Estimates for ideal, clean interfaces

Within surrogate r2SCAN+rVV10, Pt(001) on Nb-ended NbB2(0001) (aluminium diboride structure) (remark: this method has passed no lab check, and failed one on pairs that react) is found to have a work of separation of 6.9 J/m². the TbZn (110) [Pm-3m]/HfZrO4 (001) [P-1] [baddeleyite (001)] interface was studied in surrogate r2SCAN+rVV10 (remark: this method failed a lab check: work of separation), where its work of separation equals 2.1 J/m². Within surrogate r2SCAN+rVV10, the Sr3P2O8 (0001) [R-3m]/LiBr (100) [Fm-3m] interface is found to have a work of separation of 0.3 J/m². the TiW (100) [Fd-3m] [bcc (100)]/Ru (10-10) [P63/mmc] interface was studied in surrogate r2SCAN+rVV10, where its work of separation equals 5.3 J/m². Within surrogate r2SCAN+rVV10, the HoRh (110) [Pm-3m]/AgAlTe2 (101) [I-42d] interface (remark: this method failed a lab check: work of separation) is found to have a work of separation of 1.6 J/m². the FePt (001) [P4/mmm]/NdGa2 (0001) [P6/mmm] interface was studied in surrogate r2SCAN+rVV10, where its work of separation equals 3.9 J/m². the CaSnF6 (01-12) [R-3]/CsAu (110) [Pm-3m] interface was studied in surrogate r2SCAN+rVV10, where its work of separation equals 0.5 J/m². Within surrogate r2SCAN+rVV10, Rh(001) on HfGeO4(112) (scheelite structure) (remark: this method failed a lab check: a work of adhesion's change between two substrates) is found to have a work of separation of 2.1 J/m². Within surrogate r2SCAN+rVV10, Fd-3m MgAl2O4(110) on P31c Si3N4(10-10) is found to have a work of separation of 3.3 J/m². Within surrogate r2SCAN+rVV10, Pm-3m LaCd(110) on I41/amd Sn(110) is found to have a work of separation of 1.9 J/m². Within surrogate r2SCAN+rVV10, the Nb3Au (110) [Pm-3n]/Ga7Te10 (01-12) [R32] interface (remark: this method failed a lab check: work of separation) is found to have a work of separation of 2.7 J/m². Within surrogate r2SCAN+rVV10, the RuAl (110) [Pm-3m]/BaMg2Sb2 (0001) [P-3m1] interface (remark: this method failed a lab check: work of separation) is found to have a work of separation of 2 J/m². Within surrogate r2SCAN+rVV10, the Ba3SnO (111) [Pm-3m]/NdPt2 (100) [Fd-3m] interface is found to have a work of separation of 2.1 J/m². the WN (10-12) [P-6m2]/Hf (0001) [P63/mmc] interface was studied in surrogate r2SCAN+rVV10, where its work of separation equals 5.4 J/m². Within surrogate r2SCAN+rVV10, Pd (001)/Ti2N (111) (anti-rutile type) (remark: this method has passed no lab check, and failed one on pairs that react) is found to have a work of separation of 4 J/m². the AlGaAs2 (112) [P-4m2] [zincblende (110)]/CaSnO3 (001) [Pnma] interface was studied in surrogate r2SCAN+rVV10, where its work of separation equals 1.6 J/m². the TiIr3 (110) [Pm-3m]/CoSn (20-21) [P6/mmm] interface was studied in surrogate r2SCAN+rVV10, where its work of separation equals 3.6 J/m². Fm-3m Pt(110) on Pm-3m CsPbBr3(110) was studied in surrogate r2SCAN+rVV10 (remark: this method failed a lab check: work of separation), where its work of separation equals 1.1 J/m². the BaMg2As2 (0001) [P-3m1]/BaTiO3 (210) [P4mm] interface was studied in surrogate r2SCAN+rVV10, where its work of separation equals 1.3 J/m². P63/mmc Pt2B(0001) on Fd-3m Si(100) was studied in surrogate r2SCAN+rVV10 (remark: this method failed a lab check: work of separation), where its work of separation equals 3.4 J/m². the Rh (100) [Fm-3m]/Ta2B (001) [I4/mcm] interface was studied in surrogate r2SCAN+rVV10, where its work of separation equals 6 J/m². the Ir2Si (001) [Pnma]/Cu2SiSe3 (010) [Cc] interface was studied in surrogate r2SCAN+rVV10 (remark: this method failed a lab check: work of separation), where its work of separation equals 2.3 J/m². Within surrogate r2SCAN+rVV10, the MgPdF6 (01-12) [R-3]/InBO3 (10-11) [R-3c] interface is found to have a work of separation of 0.8 J/m². the YNi2 (111) [Fd-3m]/Na2Te (111) [Fm-3m] interface was studied in surrogate r2SCAN+rVV10 (remark: this method failed a lab check: work of separation), where its work of separation equals 1.2 J/m².